Estimates, from a fitted model

ML-estimated fundamental gap [eV]
Sr5P1.75S0.25Cl2O9: 6.06
Ba4KNO6: 2.74
K2Ce(VO4)2: 2.16
In6P2ScTl: 0.36
BiInMg2S5: 1.87
In8Te7.42S7.58: 1.26
AsKNa2O4: 4.83
AlGaK2Te4: 1.88
Ba8Ga2IrO14: 0.92
P2S4Yb: 1.72
GeSe5Y2: 1.38
BaBi2F8: 4.62
Cd2EuInTe5: 1.27
ErGe3KS8: 2.81
Si0.01Pb0.99S: 0.45
R3m SiSTe0.08Se0.92: 2.44
AgNa2SbTe4: 0.66
I-42d Cs0.2Ag0.8GaSe2: 1.88
Zn0.1Be0.9Te: 2.81
Br7H15N6Ta2: 2.89
Fd-3m KAl0.24Te1.76O6: 1.96
Ba0.93Sr0.07Si2: 1.26
C16N2O21Rh3: 3.87
Sc0.99Tm0.01BTe3: 0.69
GeSe0.01Te0.99: 0.64
Br4C9F4O: 2.55
Ge3Na2O4Rb3V3: 0.97
Ge0.65TePb0.35: 0.50
AgNa2S3Sb: 2.13
I-42d CuAl0.3Ga0.7Te2: 1.46
Rb6AsS5Cl: 2.70
BiInS3: 1.39